Machine-learning estimates, not calculations

We ran surrogate r2SCAN+rVV10 on ZrNi$_{3}$(10-10) (P6$_{3}$/mmc) on a ZrSi(010) (Cmcm) substrate and found that its work of separation is 4.07 J/m². When ZnSe(110) (F-43m) on a ScPtSb(110) (F-43m) substrate is calculated with surrogate r2SCAN+rVV10, the work of separation is 0.89 J/m². When PbTe(100) (Fm-3m) on an OsAl$_{2}$(101) (I4/mmm) substrate is calculated with surrogate r2SCAN+rVV10, the work of separation is 1.59 J/m². When Pm-3m YMg(100) on I-42d AgInSe2(103) is calculated with surrogate r2SCAN+rVV10 (remark: this method failed a lab check: work of separation), the work of separation is 2.99 J/m². We ran surrogate r2SCAN+rVV10 on Ti$_{3}$InN(100) (Pm-3m) on a ThRh$_{3}$(111) (Pm-3m) substrate and found that its work of separation is 3.71 J/m². When ThN(100) (Fm-3m) on a KH(110) (Fm-3m) substrate is calculated with surrogate r2SCAN+rVV10 (remark: this method failed a lab check: work of separation), the work of separation is 0.59 J/m². We ran surrogate r2SCAN+rVV10 on HfC(100) (Fm-3m) on a LaRh(010) (Cmcm) substrate and found that its work of separation is 1.65 J/m². We ran surrogate r2SCAN+rVV10 on Pa(110) (I4/mmm) on a SrSnO$_{3}$(001) (Pnma) substrate (remark: this method failed a lab check: work of separation) and found that its work of separation is 5.03 J/m². We ran surrogate r2SCAN+rVV10 on Nb(110) on LaInO$_{3}$(001) (orthorhombic perovskite structure) (remark: this method failed a lab check: a work of adhesion's change between two substrates) and found that its work of separation is 3.57 J/m². We ran surrogate r2SCAN+rVV10 on Zr(10-11) (P6$_{3}$/mmc) on a MoC(11-20) (P-6m2) substrate and found that its work of separation is 4.54 J/m². We ran surrogate r2SCAN+rVV10 on TaSi$_{2}$(0001) (P6$_{4}$22) on a TiAl(110) (P4/mmm) substrate and found that its work of separation is 4.06 J/m². We ran surrogate r2SCAN+rVV10 on V(110) on ZrO$_{2}$(111) (baddeleyite structure) (remark: this method failed a lab check: a work of adhesion's change between two substrates) and found that its work of separation is 2.5 J/m². When BaF$_{2}$(111) (Fm-3m) on a ZnS(0001)A (P6$_{3}$mc) substrate is calculated with surrogate r2SCAN+rVV10, the work of separation is 0.58 J/m². We ran surrogate r2SCAN+rVV10 on I4/mmm TiGa3(112) on Fd-3m LuIr2(100) and found that its work of separation is 4.06 J/m². We ran surrogate r2SCAN+rVV10 on DyH$_{2}$(111) (Fm-3m) on a LaPb$_{3}$(111) (Pm-3m) substrate and found that its work of separation is 1.31 J/m². We ran surrogate r2SCAN+rVV10 on Fm-3m TaC(100) on P6/mmm NbAu2(11-20) and found that its work of separation is 2.7 J/m².